Estimates, from a fitted model

Columns: ML-estimated band gap [eV]; ML-estimated melting point T_m [K]; ML-estimated room-temperature thermal conductivity [W/(m K)]
ZrAgKS3 | 1.88 1252 0.90
Cd3V4Sr3Ge4S20 | 1.54 1320 1.04
FeCuCl4 (No. 112) | 1.85 590 1.69
PdRb2Cl4 | 1.94 753 1.15
CdZnGe2Sb4 | 0.40 731 3.51
GaNa3O4 (No. 13) | 3.60 1202 3.57
Zn0.16Cd0.84S | 2.57 1590 5.5
Hg0.7Cd0.3Cl2 | 4.30 588 0.55
B2Mo(BaO2)6 | 3.22 1645 1.31
Rb5GeAs3 | 0.95 929 0.72
La1.92Pr0.08O3 (No. 164) | 5.35 2370 2.45
GaAs0.69P0.31 (No. 216) | 1.79 1437 16.6
YbHO2 | 4.56 1686 4.35
Tm0.2Gd0.8H2.9 | 2.44 1327 3.60
Sc0.5Al0.5N | 3.69 2411 14.5
Sr1.8La0.2FeSbO6 | 2.31 1866 3.43
RbGeBi0.2Sb0.8O5 | 3.25 1428 2.08
WLi3ClO4 | 5.19 1090 2.14
Cs3Dy0.2Er1.8I9 | 3.57 1050 0.395
AlSb0.96As0.04 | 1.63 1273 26.5
Mg2ZnGaN3 | 2.74 1675 6.7
La2P3N7 | 4.09 1833 7.0
Y2ZnS4 | 2.78 1766 3.11
Zn0.37Cd0.63Cu2SnS4 | 1.38 1213 2.84
K2WS4 | 2.51 904 1.31
Bi2Te1.857S0.2855Se0.8565 | 0.29 891 0.76
WGaBiO6 | 3.25 1371 2.10
Na2ZnCu2S2O2 | 1.56 1072 3.17
CdNaP (No. 216) | 1.07 1150 2.83
BaNa1.88Ag0.12SnS4 | 2.96 1195 0.98
LuS0.05N0.95 | 1.83 3042 8.5
Cs4AgSe3.88Si0.12HO0.5 (No. 14) | 1.82 760 0.335